compound; symmetry; system; theory; remark; result
Hg2CuY2Na2 (112); I4/mmm; -; ML-r²SCAN+rVV10; -; work function 2.92 eV
NbSn2Mo; F-43m; (331) surface; ML-r2SCAN meta-GGA; -; surface energy 0.86 J/m²
BeGaAsTe; R3m; -; ML-r2SCAN meta-GGA; -; bulk modulus 65 GPa
BeSiSb2 (110); Pna21; -; ML-r2SCAN meta-GGA; -; surface energy 0.70 J/m²
glassy 37.3Al2O3-32.2Ta2O5-30.5SiO2 (mol%); -; -; ML-r2SCAN meta-GGA; a learned potential made the glass; formation energy -3.00 eV/atom
AuBiS2; C2/c; -; ML-r²SCAN and PBEsol+U; -; electronic permittivity 10.0
SrGe4N6 (130); Cmcm; -; ML-r2SCAN meta-GGA; -; surface energy 1.31 J/m²
Cu (110)/1L-SnSe junction; -; -; ML-r²SCAN+rVV10 with HSE06 band edges; this method failed a lab check; electron barrier 0.56 eV
Al4C2SeS; I-4; substitutional Ti impurity at the Al site; ML-r²SCAN with HSE06 band edges; further charges may be stable; transition level above valence band (+1/0) 1.76 eV
PbTiO3/YSc0.25In0.75O3, pseudomorphic on LaAlO3(001); -; -; an ML model of a dielectric-dependent hybrid + SOC; this method failed a lab check; electron barrier from the first layer into the second 2.20 eV
CaMg2O(OH)6·2H2O (001); P-1; from the bulk band edges; ML-r²SCAN+rVV10; -; ionization potential 5.44 eV
InMoTi2 (001); P4/mmm; -; an ML model of the study of adsorption in HSE06 (starting from r²SCAN's structures); -; adsorption energy of N by HSE06 -2.96 eV
Ba2YAg5Te6; C2/m; -; ML-r2SCAN meta-GGA; -; estimated band gap 1.12 eV
ZnBa2GeSi2; Pmm2; -; ML-r2SCAN meta-GGA; -; resistivity at 300 K 68 μΩ cm
InAs/In0.5Al0.5As0.8125P0.1875, pseudomorphic on InP(110); -; -; ML-HSE06 + SOC; this method failed a lab check; hole barrier from the first layer into the second 0.51 eV
ZnCN2; I-42d; -; ML-r2SCAN meta-GGA; -; mean linear thermal expansion at 300 K 2.1 ppm/K